ML-r2SCAN meta-GGA gives the a-SiO2/a-HfO2 interface with Sc–Zr oxide interlayer (cation ratio 75:25) (remark: a learned potential made the glass; this method failed a lab check; the HfO2 is largely crystalline) a Vt shift of -0.099 V. ML-r2SCAN meta-GGA gives amorphous SiO2/HfO2 with an oxide layer of 75% Tc and 25% Eu (remark: a learned potential made the glass; this method failed a lab check; the HfO2 is largely crystalline) a Vt shift of -0.282 V. ML-r2SCAN meta-GGA predicts that the a-SiO2/a-HfO2 interface with BO_x interlayer (B dose 3.6×10¹⁴ cm⁻²) (remark: a learned potential made the glass; this method failed a lab check; the HfO2 is largely crystalline) has a Vt shift of -0.140 V. ML-r2SCAN meta-GGA predicts that the a-SiO2/a-HfO2 interface with In–Ta oxide interlayer (cation ratio 75:25) (remark: a learned potential made the glass; this method failed a lab check; the HfO2 is largely crystalline) has a Vt shift of -0.116 V. ML-r2SCAN meta-GGA gives the a-SiO2/a-HfO2 interface with Ho–Zr oxide interlayer (cation ratio 50:50) (remark: a learned potential made the glass; this method failed a lab check; the HfO2 is largely crystalline) a Vt shift of -0.209 V. ML-r2SCAN meta-GGA predicts that the a-SiO2/a-HfO2 interface with Sc–Sr oxide interlayer (cation ratio 75:25) (remark: a learned potential made the glass; this method failed a lab check; the HfO2 is largely crystalline) has a Vt shift of -0.453 V. ML-r2SCAN meta-GGA predicts that the a-SiO2/a-HfO2 interface with Ca–P oxide interlayer (cation ratio 50:50) (remark: a learned potential made the glass; this method failed a lab check; the HfO2 is largely crystalline) has a Vt shift of -0.561 V. ML-r2SCAN meta-GGA gives amorphous SiO2/HfO2 with an oxide layer of 75% Gd and 25% Ce (remark: a learned potential made the glass; this method failed a lab check; the HfO2 is largely crystalline) a Vt shift of -0.478 V. ML-r2SCAN meta-GGA gives the a-SiO2/a-HfO2 interface with Ta–Tc oxide interlayer (cation ratio 75:25) (remark: a learned potential made the glass; this method failed a lab check; the HfO2 is largely crystalline) a Vt shift of -0.316 V. ML-r2SCAN meta-GGA predicts that the a-SiO2/a-HfO2 interface with Lu–Mg oxide interlayer (cation ratio 75:25) (remark: a learned potential made the glass; this method failed a lab check; the HfO2 is largely crystalline) has a Vt shift of -0.264 V. ML-r2SCAN meta-GGA predicts that amorphous SiO2/HfO2 with an oxide layer of 50% Lu and 50% Zr, at 3.6×10¹⁴ cations/cm² (remark: a learned potential made the glass; this method failed a lab check; the HfO2 is largely crystalline) has a Vt shift of -0.143 V. ML-r2SCAN meta-GGA gives the a-SiO2/a-HfO2 interface with Ge–Sn oxide interlayer (cation ratio 50:50) (remark: a learned potential made the glass; this method failed a lab check; the HfO2 is largely crystalline) a Vt shift of -0.062 V. ML-r2SCAN meta-GGA gives the a-SiO2/a-HfO2 interface with In–C oxide interlayer (cation ratio 75:25) (remark: a learned potential made the glass; this method failed a lab check; the HfO2 is largely crystalline) a Vt shift of -0.155 V. ML-r2SCAN meta-GGA gives the a-SiO2/a-HfO2 interface with Tb–Tm oxide interlayer (cation ratio 50:50) (remark: a learned potential made the glass; this method failed a lab check; the HfO2 is largely crystalline) a Vt shift of -0.329 V. ML-r2SCAN meta-GGA gives the a-SiO2/a-HfO2 interface with In–Sr oxide interlayer (cation ratio 50:50) (remark: a learned potential made the glass; this method failed a lab check; the HfO2 is largely crystalline) a Vt shift of -0.776 V. ML-r2SCAN meta-GGA gives amorphous SiO2/HfO2 with an oxide layer of 50% Ca and 50% Zr (remark: a learned potential made the glass; this method failed a lab check; the HfO2 is largely crystalline) a Vt shift of -0.494 V. ML-r2SCAN meta-GGA gives amorphous SiO2/HfO2 with an oxide layer of 50% La and 50% C, at 3.6×10¹⁴ cations/cm² (remark: a learned potential made the glass; this method failed a lab check; the HfO2 is largely crystalline) a Vt shift of -0.594 V. ML-r2SCAN meta-GGA predicts that amorphous SiO2/HfO2 with an oxide layer of 75% Y and 25% Cs (remark: a learned potential made the glass; this method failed a lab check; the HfO2 is largely crystalline) has a Vt shift of -0.789 V. ML-r2SCAN meta-GGA gives the a-SiO2/a-HfO2 interface with Yb–Sc oxide interlayer (cation ratio 75:25) (remark: a learned potential made the glass; this method failed a lab check; the HfO2 is largely crystalline) a Vt shift of -0.225 V. ML-r2SCAN meta-GGA predicts that amorphous SiO2/HfO2 with an oxide layer of 50% Ca and 50% Na (remark: a learned potential made the glass; this method failed a lab check; the HfO2 is largely crystalline) has a Vt shift of -1.264 V. ML-r2SCAN meta-GGA gives the a-SiO2/a-HfO2 interface with Al–Ra oxide interlayer (cation ratio 50:50) (remark: a learned potential made the glass; this method failed a lab check; the HfO2 is largely crystalline) a Vt shift of -0.607 V. ML-r2SCAN meta-GGA predicts that the a-SiO2/a-HfO2 interface with Pb–Ga oxide interlayer (cation ratio 75:25) (remark: a learned potential made the glass; this method failed a lab check; the HfO2 is largely crystalline) has a Vt shift of -0.769 V. ML-r2SCAN meta-GGA gives the a-SiO2/a-HfO2 interface with W–Ta oxide interlayer (cation ratio 75:25) (remark: a learned potential made the glass; this method failed a lab check; the HfO2 is largely crystalline) a Vt shift of -0.216 V. ML-r2SCAN meta-GGA gives the a-SiO2/a-HfO2 interface with Ga–Gd oxide interlayer (cation ratio 50:50) (remark: a learned potential made the glass; this method failed a lab check; the HfO2 is largely crystalline) a Vt shift of -0.207 V. ML-r2SCAN meta-GGA gives the a-SiO2/a-HfO2 interface with Ge–Pr oxide interlayer (cation ratio 75:25) (remark: a learned potential made the glass; this method failed a lab check; the HfO2 is largely crystalline) a Vt shift of -0.215 V. ML-r2SCAN meta-GGA gives amorphous SiO2/HfO2 with an oxide layer of 50% W and 50% V, at 10.9×10¹⁴ cations/cm² (remark: a learned potential made the glass; this method failed a lab check; the HfO2 is largely crystalline) a Vt shift of -0.221 V. ML-r2SCAN meta-GGA predicts that the a-SiO2/a-HfO2 interface with Tm–Y oxide interlayer (cation ratio 50:50) (remark: a learned potential made the glass; this method failed a lab check; the HfO2 is largely crystalline) has a Vt shift of -0.318 V. ML-r2SCAN meta-GGA predicts that the a-SiO2/a-HfO2 interface with Rb–Sr oxide interlayer (cation ratio 75:25) (remark: a learned potential made the glass; this method failed a lab check; the HfO2 is largely crystalline) has a Vt shift of -2.014 V. ML-r2SCAN meta-GGA gives an amorphous SiO2/HfO2 gate stack with BiO_x dipole layer (remark: a learned potential made the glass; this method failed a lab check; the HfO2 is largely crystalline) a Vt shift of -0.719 V. ML-r2SCAN meta-GGA gives amorphous SiO2/HfO2 with an oxide layer of 75% Sm and 25% Dy (remark: a learned potential made the glass; this method failed a lab check; the HfO2 is largely crystalline) a Vt shift of -0.474 V. ML-r2SCAN meta-GGA gives amorphous SiO2/HfO2 with an oxide layer of 75% Ca and 25% Sm (remark: a learned potential made the glass; this method failed a lab check; the HfO2 is largely crystalline) a Vt shift of -0.793 V. ML-r2SCAN meta-GGA gives the a-SiO2/a-HfO2 interface with Gd–Mo oxide interlayer (cation ratio 50:50) (remark: a learned potential made the glass; this method failed a lab check; the HfO2 is largely crystalline) a Vt shift of -0.275 V.